| compound | space group | functional | transverse sound speed [km/s] |
|---|---|---|---|
| tetragonal CuCoZr4 | P4/mcc | ML-DFT (r2SCAN) | 1.62 |